Output of a DFT surrogate for materials that may not exist (not first-principles results).

Compound  Method  Remark  n-SBH [eV]
ScB2 on diamond(001)  ML-r²SCAN with HSE06 band edges  this method failed a lab check  4.09
ErSi/Ge (110) contact  ML-r²SCAN with HSE06 band edges  this method failed a lab check; 4f levels left out  0.53
Ti$_3$Sb/Ga$_2$AsP (001) contact  ML-r²SCAN with HSE06 band edges  this method failed a lab check  0.95
TiCu2Al on Ga2AsP(001)  ML-r²SCAN with HSE06 band edges  this method failed a lab check  0.84
TaIr on Ge(110)  ML-r²SCAN with HSE06 band edges  this method failed a lab check  0.53
YAu on diamond(001)  ML-r²SCAN with HSE06 band edges  this method failed a lab check  4.48
RuZn$_3$/Si (100) contact, with segregated Ba  ML-r²SCAN with HSE06 band edges  this method failed a lab check  0.33
BePd/AlAs (001) contact  ML-r²SCAN with HSE06 band edges  this method failed a lab check  0.94
Ti$_3$Cu$_4$/AlP (001) contact  ML-r²SCAN with HSE06 band edges  this method failed a lab check  0.52
Nb3Au on ZnO(000-1)  ML-r²SCAN with HSE06 band edges  this method failed a lab check  0.19
CoAs/Si (100) contact, with segregated W  ML-r²SCAN with HSE06 band edges  this method failed a lab check  0.53
Rh$_3$Te$_2$/BeTe (001) contact  ML-r²SCAN with HSE06 band edges  this method failed a lab check  2.24